A fitted model's guesses (not calculations):

Calculations on In0.1875Al0.0625Ga0.75As/AlAs0.875Sb0.125 on In0.0625Ga0.9375As(001) with ML-HSE06+SOC (remark: this method failed a lab check) yield a hole barrier from the first layer into the second of 0.3 eV.
Calculations on GaSb/AlP0.3125Sb0.6875 on InP(001) with ML-HSE06+SOC (remark: this method failed a lab check) yield a hole barrier from the first layer into the second of 0.8 eV.